Properties predicted by machine learning for real and hypothetical materials:

With ML-r2SCAN+rVV10, we obtain for Sc2S5O13 (P-1, no. 2) a m_e* of 5.6 m_0. With ML-DFT (r2SCAN), we obtain for Rb6Ba3Np6Ga2S25 (Cc, no. 9) a m_e* of 11.6 m_0. Calculations on Cs2RbYBr6 (Fm-3m, no. 225) with ML-r2SCAN+rVV10 yield a m_e* of 1.39 m_0. Calculations on K3Na3MoWF14 (Cm, no. 8) with ML-r2SCAN+U yield a m_e* of 17.3 m_0.